Calculated results with some random noise added

| Crystal | Space group | System | Theory | Remark | Result |
|---|---|---|---|---|---|
| α-Al2O3 | R-3c | complex of a C_O substitution and fluorine replacing an oxygen atom | approximate HSE06 | - | association energy for C_O(+2) + F_O(+1) → C_O–F_O(+3) -0.72 eV |
| monoclinic ZrO2 | P21/c | substitutional calcium on the zirconium sublattice paired with a Sr_Zr substitution | approximate HSE06 | - | association energy for Ca_Zr(-2) + Sr_Zr(-2) → Ca_Zr–Sr_Zr(-4) -0.52 eV |
| monoclinic HfO2 | - | complex of Sc in place of one Hf atom and Sn on the Hf site | approximate HSE06 | - | binding energy (positive if they attract) (Sc_Hf(0) + Sn_Hf(0) → Sc_Hf–Sn_Hf(0)) -0.3 eV |
| 4H-SiC | P63mc | Si on the C site beside Cl at a C site | approximate HSE06 | - | binding energy (positive if they attract) (Cl_C(+3) + Si_C(0) → Cl_C–Si_C(+3)) 0.25 eV |
| InGaZnO4 | P2/m | extra, interstitial F atom beside Mg on the Zn site, an ordered alloy | approximate HSE06 | Mg_Zn–F_i can rearrange into a lower defect; F_i can rearrange into a lower defect | E_B (neutral) 0.78 eV |
| litharge-type SnO | - | nearest-neighbour pair of a vacant O site and Ga occupying one Sn site | approximate HSE06 | - | binding energy for E_F pinned at mid-gap 1.02 eV |
| c-Si | - | N-on-Si substitution next to interstitial C | approximate HSE06 | - | binding energy of the complex formed via N_Si(+1) + C_i(0) → N_Si–C_i(+1) 3.49 eV |
| bulk 2H-MoS2 | - | titanium substituting for molybdenum next to a hydrogen interstitial | approximate HSE06 | - | binding energy (positive if they attract) (Ti_Mo(-1) + H_i(+1) → Ti_Mo–H_i(0)) 0.52 eV |
| CuAu-type InGaAs2 | - | As vacancy beside a S atom occupying an As site, an ordered alloy | approximate HSE06 | - | binding energy of the complex formed via S_As(+1) + v_As(+1) → S_As–v_As(+2) 0.06 eV |
| bixbyite In2O3 | Ia-3 | nearest-neighbor pair of Zn at an In site and a N_O substitution | approximate HSE06 | - | defect-pair binding energy for N_O(+2) + Zn_In(-1) → N_O–Zn_In(+1) 1.88 eV |
| β-Si3N4 | - | complex of the Ge_Si substitutional defect and substitutional B on the Si site at nearest-neighbour separation | approximate HSE06 | - | Fermi-level-dependent binding energy at mid-gap 0.11 eV |
| HfZrO4 | Pc | nearest-neighbor pair of an extra, interstitial H atom and a Ta atom occupying a Hf site, an ordered alloy | approximate HSE06 | some electrons of Ta_Hf–H_i(-6) may be the host's own; Ta_Hf–H_i(-6) may not be converged; the host may rearrange around Ta_Hf–H_i(-6); Ta_Hf(-5) may not be converged | binding energy of the pair in charge state -6 0.36 eV |
| wurtzite GaN | - | Ge_Ga-O_N complex | approximate HSE06 | - | binding energy of the neutral pair 0.33 eV |
| α-quartz SiO2 | P3221 | copper interstitial beside carbon on the oxygen site | approximate HSE06 | - | fixed-charge binding energy for C_O(0) + Cu_i(+1) → C_O–Cu_i(+1) 0.6 eV |
| bixbyite Sc2O3 | - | one Si atom in place of a host Sc atom directly beside substitutional N on the O site | approximate HSE06 | - | binding energy (positive if they attract) (N_O(+1) + Si_Sc(+1) → N_O–Si_Sc(+2)) 1.23 eV |
| HfSiO4 | I41/amd | single La atom replacing Hf as a nearest neighbour of a single La atom replacing Hf | approximate HSE06 | - | binding energy for all-neutral constituents 0.11 eV |
| anatase TiO2 | I41/amd | complex of a fluorine atom occupying an oxygen site and yttrium on the titanium site | approximate HSE06 | - | binding energy (positive if they attract) (between neutral defects) 3.38 eV |
| zinc-blende GaAs | - | sulfur in place of one arsenic atom paired with the arsenic vacancy | approximate HSE06 | the host may rearrange around S_As–v_As(0); S_As–v_As can rearrange into a lower defect; v_As can rearrange into a lower defect | binding energy (attraction positive) for S_As(+1) + v_As(-1) → S_As–v_As(0) 0.65 eV |
| zincite (ZnO) | - | F_O-H_i pair | approximate HSE06 | - | binding energy of the neutral pair 0.13 eV |
| zinc-blende SiGe | F-43m | nearest-neighbor pair of a H atom at an interstitial site and a vacancy on the Si site, an ordered alloy | approximate HSE06 | - | fixed-charge binding energy (q = -3) 1.41 eV |
| h-BN | P63/mmc | N_B-O_N complex | approximate HSE06 | - | binding energy (positive if they attract) (N_B(0) + O_N(0) → N_B–O_N(0)) 4.29 eV |
| diamond-cubic Ge | Fd-3m | In on the Ge sublattice paired with Sn occupying one Ge site at nearest-neighbour distance | approximate HSE06 | - | binding energy, neutral complex from neutral partners -0.16 eV |
| antiferrodistortive SrTiO3 | - | F_O-V_Ti pair | approximate HSE06 | sensitive to the host's soft mode; the perfect host can distort, which the reference lacks; the host may rearrange around F_O–v_Ti(+1); F_O–v_Ti can rearrange into a lower defect; the host may rearrange around v_Ti(0); v_Ti can rearrange into a lower defect | pair binding energy for a Fermi level at the host's own trapped hole's level 0.5 eV |
| hexagonal La2O3 | - | Hf at a La site beside F on the O site | approximate HSE06 | - | energy gain upon F_O(+1) + Hf_La(+1) → F_O–Hf_La(+2) -0.18 eV |